Output of a DFT surrogate

When Co vacancy diffusion in YCo2Ru (Pmma) (path: the easiest) is calculated with ML-r2SCAN on a learned potential's paths, the diffusion barrier is 1.20 eV.

When O migration by the vacancy mechanism in LaTaO4 (P21/c) (charge: -2, path: the easiest) is calculated with ML-HSE06 on a learned potential's paths, the diffusion barrier is 0.47 eV.